Estimates, from a fitted model

# ML-estimated formation energy [eV/at.]; ML-estimated bulk modulus K [GPa]; ML-estimated rigidity [GPa]; ML-estimated highest Γ-point phonon frequency [cm⁻¹]
SiIr2S6 -0.58, 97, 53, 540
Ta₂SF₁₄ -2.80, 11.8, 7.0, 930
In₁.₇Pt₀.₃ -0.28, 65, 22.5, 170
Sm₃CsF₁₀ -4.21, 65, 31.4, 480
BeCu3H8 0.10, 41.3, 21.5, 2600
Sc₃SmBr₁₂ -2.03, 16.3, 9.5, 280
AlFO -3.73, 156, 108, 790
PS₂ -0.31, 13.0, 8.8, 630